Approximate values from a learned model:

compound	symmetry	theory	predicted change in the smallest direct energy gap per unit volumetric strain [eV]
AgAlGeTe4	No. 82	ML-r2SCAN+rVV10	1.68
spinel Y2ZnS4	-	ML-r2SCAN meta-GGA	1.56
Be3ReO2(OH)N2	No. 6	ML-r2SCAN+rVV10	0.42
GaPtSbO6	Cmmm	ML-r2SCAN meta-GGA	-7.39
Sr7CaFe2As6P6	No. 4	ML-r2SCAN+rVV10	0.83
Sr3NbCo2RhO10	No. 8	ML-r2SCAN meta-GGA	-0.34
Zn2YSbO6	Fm-3m	ML-r2SCAN meta-GGA	-6.71
InCrSe2O8	No. 217	ML-r2SCAN+U	-2.84
Sr2ZnP2	Cmc21	ML-r2SCAN meta-GGA	-1.52
BaLaAuTeS2	No. 63	ML-r2SCAN+rVV10	-1.78
Ac4N2Te2S	No. 12	ML-r2SCAN+rVV10	3.13
Sr2NbSbO6	P21/c	ML-r2SCAN meta-GGA	4.53